Values estimated by a neural network (not first-principles results).

Task: estimate the ML-r²SCAN result for Hf5TaC6 (C2/c) (remark: without LO-TO splitting).
Answer: top optical phonon 706 cm-1

Task: estimate the ML-r²SCAN result for amorphous La51Si39Ta10 oxynitride with 14% N (remark: a learned potential made the glass).
Answer: formation energy -3.10 eV/atom

Task: estimate the ML-HSE result for KCoS2 (C2/c).
Answer: electronic permittivity 5.41

Task: estimate the ML-r2SCAN+U+rVV10 result for Mn13Si2I24 (P-3).
Answer: estimated band gap 1.40 eV